Machine-learning estimates, not calculations

surrogate HSE06 gives I at a site normally held by N and substitutional P on the N site on neighbouring sites in wurtzite GaN (P63mc) a binding energy, neutral complex from neutral partners of 0.14 eV. surrogate HSE06 gives a single Ca atom replacing Hf as a nearest neighbour of one Ca atom in place of a host Hf atom in baddeleyite-type HfO2 a binding energy in the neutral charge state of 0.58 eV. estimated HSE06 gives Cl on the S sublattice paired with Zn occupying one W site at nearest-neighbour distance in bulk 2H-WS2 (remark: shallow levels aren't counted) a -1/-2 level, VBM-referenced of 0.67 eV. ML-HSE06 predicts that an Al_Ga substitution paired with Ga replacing an O atom in monoclinic Ga2O3 has a binding energy of the +3 complex of 0.13 eV. ML-estimated HSE06 gives the first-neighbour pair formed by the Cr_i defect and interstitial C in silicon a binding energy (positive if they attract) (between neutral defects) of 2.21 eV. ML-estimated HSE06 gives the first-neighbour pair formed by Be on the Hf sublattice and Al occupying one Hf site in Hf0.5Zr0.5O2 in hafnia's polar orthorhombic form, with Hf and Zr in alternate (001) planes an energy gain upon Al_Hf(-1) + Be_Hf(-2) → Al_Hf–Be_Hf(-3) of 0.11 eV. ML-predicted HSE06 gives a nearest-neighbor pair of substitutional C on the O sublattice and Be at a Zr site in monoclinic ZrO2 a binding energy of the -4 complex of -0.81 eV. ML-predicted r2SCAN predicts that interstitially diffusing Ni with charge +3 in wurtzite ZnO has a migration barrier of 0.88 eV. surrogate r2SCAN predicts that Ge(i), q = +4 in SnO (tetragonal) has a migration barrier of 1.11 eV. ML-estimated HSE06 predicts that mobile interstitial Br in charge state +3 in rhombohedral YOF has a migration barrier of 1.97 eV. ML-predicted r2SCAN gives F on interstitial sites in orthorhombic NiSi a migration enthalpy of 0.56 eV. surrogate HSE06 predicts that a Mn_i interstitial beside sulfur replacing a germanium atom in diamond-cubic Ge (Fd-3m) has a binding energy (positive if they attract) (S_Ge(0) + Mn_i(0) → S_Ge–Mn_i(0)) of 1.31 eV. ML-predicted HSE06 predicts that C substituting for N paired with Ca replacing a B atom in cubic BN (remark: shallow levels aren't counted) has a transition level above valence band (-1/-2) of 3.24 eV. ML-estimated HSE06 gives Si on Be's site next to interstitial Be in wurtzite BeO (remark: shallow levels aren't counted) a ε(+4/+2) referenced to the valence band edge of 4.1 eV. estimated r2SCAN gives Mo(i) with charge +2 in LaAlO3 (rhombohedral) a migration barrier of 1.63 eV. ML-HSE06 predicts that the nearest-neighbour pair of one C atom in place of a host O atom and substitutional N on the O site in θ-Al2O3 (remark: shallow levels aren't counted) has a transition level above valence band (-2/-3) of 5.32 eV. ML-estimated r2SCAN predicts that Ta migration by the interstitial mechanism in ZnTe (F-43m) (zinc-blende, charge +1) has a kinetic barrier to long-range diffusion of 1.35 eV. ML-predicted HSE06 gives the S_Si substitutional defect in the first coordination shell of the Ag_Si substitutional defect in zinc-blende SiC a complex binding energy with E_F at the conduction band's bottom of 2.08 eV. estimated HSE06 predicts that Hf replacing a Ge atom beside Cd in place of one Ge atom in hexagonal GeO2 has a binding energy associated with Cd_Ge(0) + Hf_Ge(0) → Cd_Ge–Hf_Ge(0) of 0.59 eV. ML-HSE06 gives N(i) with charge -3 in cuprite Cu2O a kinetic barrier to long-range diffusion of 0.94 eV. surrogate HSE06 gives the S_N-Y_Al complex in wurtzite AlN (P63mc) a pair binding energy (S_N(0) + Y_Al(0) → S_N–Y_Al(0)) of 0.17 eV. ML-estimated HSE06 predicts that Mn on Si's site next to Ti on Si's site in beta-Si3N4 (P63/m) has a binding energy (positive if they attract) (Mn_Si(0) + Ti_Si(0) → Mn_Si–Ti_Si(0)) of 0.21 eV. ML-predicted HSE06 predicts that one Y atom in place of a host Ga atom and Ga substituting for Sb on neighbouring sites in cubic GaSb (remark: shallow levels aren't counted) has a transition level for -1/-2 relative to the VBM of 0.35 eV. surrogate DFT-HSE06 gives interstitial vanadium diffusion in zinc-blende cadmium telluride (F-43m) (charge state +1) a migration barrier of 0.74 eV.